La₄RhSi (C2/c, no. 15) / ML-r2SCAN / mean ε2 over 800–2500 nm (interband only, no Drude term) 42.2
Na2SbB3O8 (P21/c) / ML-r2SCAN / hole-polaron mass m_pol 18.0 m₀
CdCuSnRu3 (P4/nmm) / ML-r2SCAN / optical absorption per unit volume of a small spherical particle in water between 400 and 700 nm 13.3 μm²/μm³
La₃In₃Ir₄Pt (C2/m, no. 12) / ML-r2SCAN / vibrational contribution to the free energy at 200 K -19.0 meV atom⁻¹
BiSr₂ScAl₆ (R3, no. 146) / ML-r2SCAN / E_form (SOC) -0.33 eV/atom
CaY₄Sb₅ (P3̄1m, no. 162) / ML-r²SCAN+rVV10 / 633 nm reflectance 33.8 %
CsKHf2Pa2O10 (P-1) / ML-r2SCAN / hole density-of-states effective mass 5.1 m₀
SrZrO₃(010) [Pnma]/MgRh₂O₄(100) [Fd3̄m] stack / ML-r²SCAN+rVV10 / interface dipole barrier -0.57 eV